Task: estimate the ML-r²SCAN+rVV10 result for the Cs3SbO4 (101) surface (P-1).
Answer: ionization energy 3.71 eV

Q: What does ML-r²SCAN give for the Fe2IrO5 (111) surface (Pbam)?
A: The ionization energy is 5.42 eV.

Q: What does ML-r²SCAN give for the Al3PSe3 (010) surface (Cmc21)?
A: The ionization energy is 5.89 eV.

Task: estimate the ML-r²SCAN+rVV10 result for the Cs21Ba2TaSb8O34 (10-1) surface (P2/c).
Answer: ionization energy 2.13 eV

Q: What does ML-r²SCAN give for the Ba2BiNpO6 (311) surface (Fm-3m)?
A: The ionization energy is 3.28 eV.

Task: estimate the ML-r²SCAN result for the (001) surface of Sr2Y2Tl3H3C3O14 (Pm).
Answer: ionization energy 5.44 eV

Q: What does ML-r²SCAN give for the Y3TaO7 (112) surface (Cmcm)?
A: The ionization energy is 6.18 eV.

Q: What does ML-r²SCAN give for the (010) surface of Y2O2(CO3) (Cmcm)?
A: The ionization energy is 6.78 eV.